# Estimates from a network trained on simulations for real and hypothetical materials (not calculations)

ML-r2SCAN run on Mg2MnF6 (P4_2/mnm, tetragonal) finished: effective mass of holes = 12.4 m₀
ML-r2SCAN run on LiPb2AtO6 (C2/m, monoclinic) finished: effective mass of holes = 1.96 m₀